Estimated by a model fitted to DFT

crystal & space group & system & method & remark & result \\
\hline
4H-silicon carbide & P6$_{3}$mc & oxygen–iodine complex ($\mathrm{O_{i}}$–$\mathrm{I_{C}}$) & surrogate hybrid DFT (HSE06) & - & binding energy (positive if they attract) (I_C(+1) + O_i(0) → I_C–O_i(+1)) 2.38 eV \\
2H-MoS2 & P63/mmc & Re on Mo's site next to interstitial vanadium (V, which isn't a vacancy) & ML-predicted hybrid DFT (HSE06) & - & binding energy (positive if they attract) (between neutral defects) 0.59 eV \\
magnesium oxide & - & migration of the $\mathrm{Cu_{Mg}}$–$\mathrm{V_{Mg}}$ pair, charge state -3 & ML-hybrid DFT (HSE06) & - & migration barrier 1.81 eV \\
boron arsenide & F$\bar{4}$3m & interstitial bromine diffusion, zinc-blende, charge state -1 & estimated DFT (r2SCAN) & - & migration barrier 1.55 eV \\
θ-Al2O3 & C2/m & Si on Al's site next to W on Al's site & estimated hybrid DFT (HSE06) & shallow levels aren't counted & transition level above valence band (+4/+3) 1.26 eV \\
bixbyite indium oxide & Ia$\bar{3}$ & hafnium–arsenic complex (HfIn–AsO) & ML-estimated hybrid DFT (HSE06) & shallow levels aren't counted & transition level above valence band (+4/+2) 1.17 eV \\
2H-WSe2 & P63/mmc & P on Se's site next to Zr on W's site & ML-hybrid DFT (HSE06) & - & binding energy (positive if they attract) (Fermi level at the conduction band's bottom) -1.11 eV \\
m-hafnium oxide & - & nitrogen–lithium complex ($\mathrm{N_{i}}$–$\mathrm{Li_{Hf}}$) & ML-predicted hybrid DFT (HSE06) & - & binding energy (positive if they attract) (between neutral defects) 5.15 eV \\
silicon nitride & P6$_{3}$/m & migration of the $\mathrm{C_{N}}$–$\mathrm{V_{N}}$ pair, β-phase, charge state +2 & ML-predicted DFT (r2SCAN) & - & migration barrier 4 eV \\
diamond-cubic Ge & Fd-3m & Al on Ge's site next to Lu on Ge's site & ML-predicted hybrid DFT (HSE06) & shallow levels aren't counted & transition level above valence band (0/-2) 0.65 eV \\
HZO & Pc & cadmium–carbon complex (CdZr–CHf), ordered alloy & estimated hybrid DFT (HSE06) & - & binding energy (positive if they attract) (Fermi level at the conduction band's bottom) -0.57 eV \\
rutile (titanium dioxide) & - & vacancy–silicon complex (VO–SiTi) & ML-hybrid DFT (HSE06) & - & binding energy (positive if they attract) (Si_Ti(0) + v_O(+2) → Si_Ti–v_O(+2)) 0.26 eV \\
gallium nitride & - & nickel–carbon complex (NiGa–CGa) & estimated hybrid DFT (HSE06) & shallow levels aren't counted & transition level above valence band (+2/+1) 0.05 eV \\
beta-gallium oxide & - & sodium–magnesium complex ($\mathrm{Na_{i}}$–$\mathrm{Mg_{Ga}}$) & ML-estimated hybrid DFT (HSE06) & shallow levels aren't counted & transition level above valence band (+1/0) 0.44 eV \\
IGZO & P2/m & tin–lanthanum complex (SnIn–LaGa), ordered alloy & estimated hybrid DFT (HSE06) & - & binding energy (positive if they attract) (La_Ga(0) + Sn_In(+1) → La_Ga–Sn_In(+1)) 0.07 eV \\
monoclinic ZrO2 & P21/c & vacancy of Zr next to interstitial Ni & surrogate hybrid DFT (HSE06) & - & binding energy (positive if they attract) (v_Zr(-2) + Ni_i(+2) → v_Zr–Ni_i(0)) 3.58 eV \\
wurtzite ZnO & P63mc & Ag on Zn's site next to Sr on Zn's site & ML-predicted hybrid DFT (HSE06) & - & binding energy (positive if they attract) (Fermi level at the conduction band's bottom) 0.04 eV \\
boron nitride & F$\bar{4}$3m & interstitial calcium diffusion, zinc-blende, charge state +2 & ML-estimated DFT (r2SCAN) & - & migration barrier 1.96 eV \\
gallium phosphide & - & potassium–gallium complex ($\mathrm{K_{i}}$–$\mathrm{Ga_{i}}$) & surrogate hybrid DFT (HSE06) & shallow levels aren't counted & transition level above valence band (+2/0) 1.67 eV \\
α-quartz germanium dioxide & - & tin–carbon complex (SnGe–CO) & estimated hybrid DFT (HSE06) & - & binding energy (positive if they attract) (C_O(+3) + Sn_Ge(+1) → C_O–Sn_Ge(+4)) 1.79 eV \\
diamond cubic Si & Fd-3m & Al on Si's site next to Pd on Si's site & estimated hybrid DFT (HSE06) & shallow levels aren't counted & transition level above valence band (0/-1) 0.69 eV \\
α-quartz SiO2 & P3221 & Ag on Si's site next to interstitial K & ML-hybrid DFT (HSE06) & shallow levels aren't counted & transition level above valence band (-1/-2) 4.02 eV \\
diamond (carbon) & - & zinc–selenium complex (ZnC–SeC) & surrogate hybrid DFT (HSE06) & - & binding energy (positive if they attract) (Se_C(+1) + Zn_C(-2) → Se_C–Zn_C(-1)) 3.28 eV \\
bromellite (beryllium oxide) & - & strontium–silicon complex (SrBe–SiO) & ML-estimated hybrid DFT (HSE06) & shallow levels aren't counted & transition level above valence band (-1/-2) 5.48 eV \\